Values estimated by a neural network for real and hypothetical materials

We ran ML-r2SCAN on the TiO$_2$ (201) surface in P4$_2$/mnm and found that its ionization potential (IP) is 7.41 eV.
We ran ML-r2SCAN+rVV10 on the (100) surface of Pb(OH)Br in C2/m and found that its ionization potential (IP) is 6.40 eV.